Rough figures, taken from calculations and perturbed at random

monoclinic hafnium oxide, Sn_Hf–N_i complex / approximate HSE (remark: N_i can rearrange into a lower defect) / Eb (> 0 is attractive) for neutral pair from neutral constituents -0.18 eV
HfZrO4 (Pc), F on O's site next to Y on Hf's site, an ordered alloy / approximate HSE / Eb (> 0 is attractive) for F_O^{+} + Y_Hf^{-} -> (F_O-Y_Hf)^{0} 0.32 eV
wurtzite GaN (P63mc), Ge on Ga's site next to Sc on Ga's site / approximate HSE / Eb (> 0 is attractive) for Ge_Ga^{+} + Sc_Ga^{0} -> (Ge_Ga-Sc_Ga)^{+} 0.13 eV
4H-silicon carbide (#186), Al_Si–F_C complex / approximate HSE / Eb (> 0 is attractive) for neutral pair from neutral constituents 3.9 eV
diamond cubic Si (Fd-3m), Sb on Si's site next to Sb on Si's site / approximate HSE / Eb (> 0 is attractive) for Sb_Si^{+} + Sb_Si^{+} + e⁻ -> (Sb_Si-Sb_Si)^{+} -0.52 eV
aluminum nitride, C_N–Li_Al complex / approximate HSE (remark: C_N–Li_Al(+3) can rearrange into a lower defect; C_N–Li_Al can rearrange into a lower defect) / Eb (> 0 is attractive) for C_N^{+} + Li_Al^{+} + h⁺ -> (C_N-Li_Al)^{3+} 5.33 eV
monoclinic gallium oxide, F_O–O_i complex / approximate HSE (remark: the host may rearrange around F_O–O_i(+1)) / Eb (> 0 is attractive) for F_O^{+} + O_i^{0} -> (F_O-O_i)^{+} 0.22 eV
quartz (silica) (#154), Ge_Si–O_i complex / approximate HSE / Eb (> 0 is attractive) for EF at the CBM -0.4 eV
α-alumina, Cl_O–Hf_Al complex / approximate HSE (remark: Cl_O–Hf_Al(0) has rearranged away from the named sites; the host may rearrange around Cl_O–Hf_Al(0)) / Eb (> 0 is attractive) for neutral pair from neutral constituents 2.33 eV
gallium phosphide, O_P–V_P complex / approximate HSE (remark: the host may rearrange around O_P–v_P(0); O_P–v_P can rearrange into a lower defect; v_P can rearrange into a lower defect) / Eb (> 0 is attractive) for EF at midgap 1.49 eV
2H-WSe2 (P63/mmc), N on Se's site next to interstitial H / approximate HSE / Eb (> 0 is attractive) for EF at the VBM 2.01 eV
zinc-blende Si0.5Ge0.5, F_i–O_i complex, an ordered alloy / approximate HSE (remark: F_i can rearrange into a lower defect) / Eb (> 0 is attractive) for neutral pair from neutral constituents 1.1 eV
beta-silicon nitride (#176), C_Si–Mg_Si complex / approximate HSE (remark: some electrons of C_Si–Mg_Si(-4) may be the host's own; C_Si–Mg_Si(-4) may not be converged) / Eb (> 0 is attractive) for C_Si^{2-} + Mg_Si^{2-} -> (C_Si-Mg_Si)^{4-} -1.06 eV
monoclinic ZrO2 (P21/c), N on O's site next to Ta on Zr's site / approximate HSE / Eb (> 0 is attractive) for N_O^{-} + Ta_Zr^{0} -> (N_O-Ta_Zr)^{-} -0.21 eV
magnesium oxide, N_O–Ti_Mg complex / approximate HSE / Eb (> 0 is attractive) for neutral pair from neutral constituents 4.79 eV